# Neural-network predictions for real and hypothetical materials

ML-r2SCAN run on YPt2Ga2 (P4/nmm, no. 129) finished: imaginary part of the interband dielectric function at 5 eV = 7.50
ML-r2SCAN run on Y3In3FeAl2 (P-1, no. 2) finished: imaginary part of the interband dielectric function at 5 eV = 7.86
ML-r2SCAN run on CaAu4Ti2 (I4/mmm) finished: imaginary part of the interband dielectric function at 5 eV = 7.96
ML-r2SCAN run on Pd2Cu5Ga (Pbam) finished: imaginary part of the interband dielectric function at 5 eV = 5.92
ML-r2SCAN run on Mn2O2C (I4/mmm, no. 139) finished: imaginary part of the interband dielectric function at 5 eV = 3.58
ML-r2SCAN run on LaGeSn2 (Cmcm, no. 63) finished: imaginary part of the interband dielectric function at 5 eV = 7.57
ML-r2SCAN run on InNbRh4Ga2 (P4/mmm) finished: imaginary part of the interband dielectric function at 5 eV = 9.9
ML-r2SCAN run on CaFe4In6 (I-42m, no. 121) finished: imaginary part of the interband dielectric function at 5 eV = 6.51